GaSe monolayer supported on Ru (11-20) was studied in ML-r2SCAN+rVV10 with HSE06 band edges (remark: this method failed a lab check), where its electron barrier equals 1.0 eV.

Within ML-r2SCAN, a neutral S vacancy (VS) in HfSe2S (space group P2_1/m, monoclinic) (at the S-rich extreme) is found to have a formation energy of 1.9 eV.

Ge on Sb's site in Nb2Ir2GaSb (space group I-42d) was studied in ML-r2SCAN with HSE06 band edges (remark: further charges may be stable), where its transition level above valence band (0/-1) equals 0.0 eV.

U migration by the vacancy mechanism in LiPaUO6 (space group C2/m) (charge: 2, path: the easiest) was studied in ML-HSE06 on a learned potential's paths, where its migration barrier equals 2.8 eV.